# Properties predicted by machine learning (not first-principles results)

compound	space group	functional	remark	result
a-SiO2/a-HfO2 (oxide layer: 75% Lu + 25% Tc)	-	ML-r2SCAN meta-GGA	a learned potential made the glass; this method failed a lab check; the HfO2 is largely crystalline	ΔVt -0.218 V
Ti6RuTe2 (titanium ruthenium telluride)	#189	ML-r2SCAN meta-GGA	-	ρ(300 K) 91 μΩ cm